# Properties predicted by machine learning (not simulated directly)

Calculations on Bi₂Sn₃ (P3̄m1, No. 164) with ML-r2SCAN+rVV10 yield a spectral reflectance R(λ) at 450 nm of 83 %. With ML-r2SCAN with spin–orbit coupling, we obtain for ZnLiKGe (Cmcm, No. 63) an electronic band gap at the r2SCAN+SOC level of 0.3 eV. Calculations on GaSc₂ (Pnma, No. 62) with ML-DFT (r2SCAN) yield a shear wave velocity of 3.0 km s⁻¹. With ML-HSE06 with spin–orbit coupling, we obtain for the Ga₀.₃₇₅In₀.₆₂₅As/Al₀.₈₁₂₅In₀.₁₈₇₅As interface grown on In₀.₃₄Al₀.₆₆As(001) a predicted band gap of In₀.₁₈₇₅Al₀.₈₁₂₅As of 1.9 eV.